Machine-learning estimates, not calculations

formula	method	remark	work of separation [J/m²]
SrTl (110)/NiSb (0001)	surrogate r2SCAN+rVV10	-	2.2
trigonal SiO2 (10-10)/CdP2 (010)	surrogate r2SCAN+rVV10	-	1.5
Fm-3m InTe(111) on Cmcm NiB(110)	surrogate r2SCAN+rVV10	-	1.7
NaYS2 (0001)/InGaO3 (0001)	surrogate r2SCAN+rVV10	-	0.8
LaMg (100)/TiN (100)	surrogate r2SCAN+rVV10	-	1.5
Si (110)/SrMnO3 (110)	surrogate r2SCAN+rVV10	-	2.5
Pnma NiGe(101) on P-3m1 Ti2O(0001)	surrogate r2SCAN+rVV10	-	4.4
CoAl2O4 (100)/LiF (100)	surrogate r2SCAN+rVV10	-	0.7
VTc (110)/Fe3Al (110)	surrogate r2SCAN+rVV10	-	5.8
KZnF3 (110)/Cu2S (100)	surrogate r2SCAN+rVV10	-	0.6
P4/mmm TiAl(110) on Pbcn FeAl3Si2(001)	surrogate r2SCAN+rVV10	-	2.8
Co2Al9 (001)/TaNi2 (001)	surrogate r2SCAN+rVV10	-	4.5
Fm-3m Al(100) on Pm-3m NdCd(110)	surrogate r2SCAN+rVV10	-	1.9
TiGe2 (010)/LaB6 (111)	surrogate r2SCAN+rVV10	-	1.6
cubic La (110)/ZrH2 (112)	surrogate r2SCAN+rVV10	-	2.1
BaMoO3 (110)/Hf5Al3N (10-10)	surrogate r2SCAN+rVV10	-	2.4
P6/mmm ZrB2(11-20) on Cmcm ScSi(010)	surrogate r2SCAN+rVV10	-	3
P63mc AlN(11-20) on R-3 MgTiO3(01-12)	surrogate r2SCAN+rVV10	-	3.2
PdSb2 (100)/NaHoS2 (0001)	surrogate r2SCAN+rVV10	this method failed a lab check: work of separation	0.4
Be(0001) on HfC(001) (rock salt structure)	surrogate r2SCAN+rVV10	this method has passed no lab check, and failed one on pairs that react	2.1
CaZn2As2 (0001)/RbBr (100)	surrogate r2SCAN+rVV10	-	0.4
CoPt (001)/Gd2BiO2 (103)	surrogate r2SCAN+rVV10	-	2.5
Ba3MgNb2O9 (11-20)/ZnAl2S4 (110)	surrogate r2SCAN+rVV10	-	1.1
YMg (100)/Si (100)	surrogate r2SCAN+rVV10	this method failed a lab check: work of separation	4.4